# Output of a DFT surrogate for known or invented materials

Calculations on Ti(0001) on a baddeleyite-type ZrO2(111) substrate with ML-r2SCAN+rVV10 (remark: this method failed a lab check) yield a work of separation of 2.73 J/m^2.

Calculations on tetragonal Ag3 Ir6 S2 Y4 Zn9 in P4/mmm, #123 with ML-r²SCAN yield a predicted VBM–CBM gap of 0.00 eV.

Calculations on Ba(110) on a rutile-type TiO2(101) substrate with ML-r2SCAN+rVV10 with HSE06 band edges yield an n-type barrier height of 0.28 eV.

Calculations on monoclinic O7 Ti2 Tl2 in C2/m, #12 with ML-HSE06 yield a predicted VBM–CBM gap of 3.22 eV.